ML-r²SCAN + spin-orbit coupling gives BaSr₂O₃ [P312] a valence-band spin splitting of 0.1 meV. ML-HSE06 gives a vanadium-for-Ti substitution in TiThO₄ [I4₁/a] (remark: further charges may be stable) a (0/1+) CTL below the CBM of 2.5 eV.